Surrogate-model predictions

| compound | method | remark | result |
|---|---|---|---|
| Hf (0001)/GaPO₄ (01−12) interface | estimated r2SCAN+rVV10 | this method failed a lab check: a work of adhesion's change between two substrates | ideal work of separation (W_sep) 2.59 J/m2 |
| Ni₂Ge (001) [Pnma]/InP (110) [F-43m] interface | estimated r2SCAN+rVV10 | this method failed a lab check: work of separation | separation work 2.31 J/m2 |
| V₃Sb (110) [Pm-3n]/SrTe (100) [Fm-3m] interface | estimated r2SCAN+rVV10 | this method failed a lab check: work of separation | separation work 1.31 J/m2 |
| AuZn (111) [Pm-3m]/TiIr₃ (110) [Pm-3m] interface | estimated r2SCAN+rVV10 | - | separation work 4.11 J/m2 |
| Co (111) [Fm-3m]/BaCu₂O₂ (100) [I4₁/amd] interface | estimated r2SCAN+rVV10 | this method failed a lab check: work of separation | separation work 1.36 J/m2 |
| Pm-3m RuAl(100) on Pa-3 PdAs2(110) | estimated r2SCAN+rVV10 | - | separation work 4.15 J/m2 |
| CdSe (110) [F-43m]/MgB₄ (101) [Pnma] interface | estimated r2SCAN+rVV10 | - | separation work 1.36 J/m2 |
| Ni₃Si (100) [Pm-3m]/Sr₃SiO (010) [Pnma] interface | estimated r2SCAN+rVV10 | this method failed a lab check: work of separation | separation work 1.64 J/m2 |
| Pm-3m YAg(110) on Pm-3m Ni3Si(100) | estimated r2SCAN+rVV10 | - | separation work 3.74 J/m2 |
| MoC (10-10) [P-6m2]/SrCaGe (001) [Pnma] interface | estimated r2SCAN+rVV10 | this method failed a lab check: work of separation | separation work 1.93 J/m2 |
| Co (100) [Fm-3m]/ZrS₂ (0001) [P-3m1] interface | estimated r2SCAN+rVV10 | this method failed a lab check: work of separation | separation work 1.58 J/m2 |
| NbSi₂ (10-11) [P6₂22]/TbMg (111) [Pm-3m] interface | estimated r2SCAN+rVV10 | - | separation work 2.9 J/m2 |
| Cmcm ZrSi(010) on I41/amd WB(001) | estimated r2SCAN+rVV10 | - | separation work 3.69 J/m2 |
| Cu₃Al (100) [Pmmn]/LiPb (01-12) [R-3m] interface | estimated r2SCAN+rVV10 | - | separation work 1.56 J/m2 |
| Al (001)/α-cristobalite-type SiO₂ (101) interface | estimated r2SCAN+rVV10 | this method failed a lab check: a work of adhesion's change between two substrates | ideal work of separation (W_sep) 0.2 J/m2 |
| La (111)/zinc blende-type BN (110) interface | estimated r2SCAN+rVV10 | this method failed its lab check | ideal work of separation (W_sep) 1.77 J/m2 |
| GdVO₄ (100) [I4₁/amd]/Sb₂Te₃ (0001) [R-3m] interface | estimated r2SCAN+rVV10 | - | separation work 0.28 J/m2 |
| F-43m AlP(100) on P2/c Lu2WO6(100) | estimated r2SCAN+rVV10 | - | separation work 1.7 J/m2 |
| MoTe₂ (001) [P2₁/m]/RbLuSe₂ (10-14) [R-3m] interface | estimated r2SCAN+rVV10 | this method failed a lab check: work of separation | separation work 0.34 J/m2 |
| Ni₃Si (110) [Pm-3m]/TlBiS₂ (10-14) [R-3m] interface | estimated r2SCAN+rVV10 | this method failed a lab check: work of separation | separation work 2.29 J/m2 |
| Ti₂InN (0001) [P6₃/mmc]/TaC (100) [Fm-3m] interface | estimated r2SCAN+rVV10 | - | separation work 3.94 J/m2 |
| Ta₂B (101) [I4/mcm]/W₂B (101) [I4/mcm] interface | estimated r2SCAN+rVV10 | - | separation work 7.54 J/m2 |
| Al3Sc(111) on IrSi(011) (MnP structure) | estimated r2SCAN+rVV10 | this method has passed no lab check, and failed one on pairs that react | ideal work of separation (W_sep) 3.06 J/m2 |
| NiCl₂ (0001) [R-3m]/AlN (10-10) [P6₃mc] interface | estimated r2SCAN+rVV10 | - | separation work 0.39 J/m2 |
| CrB₄ (100) [Pnnm]/BeO (10-10) [P6₃mc] interface | estimated r2SCAN+rVV10 | this method failed a lab check: work of separation | separation work 1.71 J/m2 |
| AgCoO₂ (10-10) [P6₃/mmc]/SrF₂ (110) [Fm-3m] interface | estimated r2SCAN+rVV10 | - | separation work 0.65 J/m2 |
| YNi₂ (111) [Fd-3m]/ZnGeO₃ (0001) [R-3] interface | estimated r2SCAN+rVV10 | this method failed a lab check: work of separation | separation work 3.28 J/m2 |
| HoTe (100) [Fm-3m]/W₂B (001) [I4/mcm] interface | estimated r2SCAN+rVV10 | - | separation work 2.42 J/m2 |
| Nb (110)/HfSiO₄ (100) interface | estimated r2SCAN+rVV10 | this method failed a lab check: a work of adhesion's change between two substrates | ideal work of separation (W_sep) 1.52 J/m2 |
| Pb (100) [Fm-3m]/CoGe (100) [C2/m] interface | estimated r2SCAN+rVV10 | - | separation work 1.56 J/m2 |
| Ir₂Si (010) [Pnma]/Pd₄Se (100) [P-42₁c] interface | estimated r2SCAN+rVV10 | - | separation work 3.77 J/m2 |
| Sc₂C (0001) [P-3m1]/YbSi₂ (10-11) [P6/mmm] interface | estimated r2SCAN+rVV10 | - | separation work 2.2 J/m2 |